Estimates from a network trained on simulations for possibly hypothetical materials (not simulated directly):

Task: estimate the ML-r²SCAN+rVV10 result for RhTlF4 (space group P4/mmm).
Answer: V/N 15.4 A^3/atom

Task: estimate the ML-DFT (r2SCAN) result for YIrNiPt (space group P4mm).
Answer: interband imaginary permittivity ε″ at 1 eV 47.9

Q: What does ML-DFT (r2SCAN) give for LaMgTi10Ga2Sb6 (space group I422)?
A: The reflectivity (450 nm) is 42.3 %.

Task: estimate the ML-r²SCAN+rVV10 and r²SCAN result for ScBiS3 (space group P21/m).
Answer: polaron binding energy for holes 49 meV

Task: estimate the ML-r²SCAN+rVV10 result for DyInI3Br (space group P21/c).
Answer: m*_DOS (electrons) 1.92 m0

Q: What does ML-DFT (r2SCAN) give for La3Ga3Ni (space group Imm2)?
A: The visible light transmission (VLT) through a 10 nm film is 25.1 %.

Task: estimate the ML-DFT (r2SCAN) result for KRhSe2 (space group R-3m).
Answer: electron eff. mass (ab plane) 0.30 m0

Task: estimate the ML-DFT (r2SCAN) result for Ba2Mg4Rh3Sb (space group P-4m2).
Answer: visible light transmission (VLT) through a 10 nm film 29.1 %

Q: What does ML-DFT (r2SCAN) give for Li3BeGaSi2O8 (space group P21212)?
A: The maximum k_t² is 0.06 %.

Task: estimate the ML-r²SCAN+U result for CoAu2GeO4 (space group P2/m) (at 300 kelvin).
Answer: percent of heat-carrying phonon scattering due to four-phonon processes 11.2

Task: estimate the ML-DFT (r2SCAN) result for WCO5 (space group P63/m).
Answer: V/N 13.2 A^3/atom

Q: What does ML-DD-RSH-CAM give for the Va(Al) defect in ordered In0.5Al0.5P (space group R3m) (remark: further charges may be stable)?
A: The donor level (+/0) below E_c is 1.27 eV.

Task: estimate the ML-DFT (r2SCAN) result for Sc28NbFe4Ge7 (space group C2).
Answer: resistivity scaling figure of merit ρλ for the best axis 38.9 ×10⁻¹⁶ Ω m²

Q: What does ML-DFT (r2SCAN) give for WPt4 (space group Immm)?
A: The Young's modulus is 298 GPa.

Q: What does ML-r²SCAN+U give for FeS6O13 (space group P-1)?
A: The vibrational free energy at 50 K is 84.3 meV/atom.

Task: estimate the ML-r²SCAN+rVV10 result for Ba2CaPd (space group Immm).
Answer: single-crystal elastic constant C44 6.0 GPa

Q: What does ML-r²SCAN+rVV10 give for rubidium oxide (space group R-3m)?
A: The minimum lattice contribution to the thermal conductivity is 0.367 W m⁻¹ K⁻¹.

Task: estimate the ML-DFT (r2SCAN) result for La5Se4S (space group I4/mmm).
Answer: ħω_p,min 4.18 eV

Q: What does ML-DFT (r2SCAN) give for Sc3P4 (space group Cmcm)?
A: The energy of cohesion is 4.98 eV atom⁻¹.

Task: estimate the ML-DFT (r2SCAN) result for RaAl2Zr2O8 (space group P-3) (at 300 kelvin).
Answer: median mean free path of heat carriers 12.3 nm

Q: What does ML-r²SCAN+rVV10 give for glassy 84Y2O3·16P2O5 (remark: a learned potential made the glass)?
A: The average bond length d_avg is 2.221 Å.

Q: What does ML-DFT (r2SCAN) give for Zr2Fe3Al (space group P63/mmc)?
A: The real part of the dielectric function at 633 nm is -1.2.

Task: estimate the ML-DFT (r2SCAN) result for NaErP2S6 (space group P-1) (at 300 kelvin).
Answer: thermal-conductivity-weighted median phonon group velocity 2.11 km s⁻¹

Task: estimate the ML-r²SCAN+rVV10 shifted to the HSE06 gap result for In3PS3 (space group Cm).
Answer: optical birefringence (λ → ∞) 0.059

Task: estimate the ML-r²SCAN+rVV10 result for Hg3(PO4)(TeO3)2 (space group P21).
Answer: m_dh* 7.1 m0

Q: What does ML-r²SCAN+rVV10 give for Ra7H7NO6Mg (space group C2/c)?
A: The highest zone-center longitudinal optical phonon frequency is 2545 cm-1.

Task: estimate the ML-DFT (r2SCAN) result for Ca3(BO3)Ta (space group P63/mmc).
Answer: polaron binding energy for holes 121 meV

Task: estimate the ML-r²SCAN+rVV10 result for R-3m RbLuO2(0001) on Fm-3m KBr(100).
Answer: interface dipole (ID) -0.19 eV

Q: What does ML-DFT (r2SCAN) give for K10Li3Ag2Te5 (space group R3m)?
A: The smallest principal value of unscreened ħω_p is 0.10 eV.

Task: estimate the ML-DFT (r2SCAN) result for La2MgPd3Sc4 (space group P-4m2).
Answer: interband imaginary permittivity ε″ at 0.5 eV 78

Q: What does an ML model of an independent-particle absorption spectrum (r²SCAN, shifted to HSE06's gap) give for BSc3S6 (space group Ia-3)?
A: The Abbe number (ν_d) is 9.1.

Q: What does ML-r²SCAN+U+rVV10 give for BaSrCaCdO4 (space group C2)?
A: The calculated density is 5.55 g/cm3.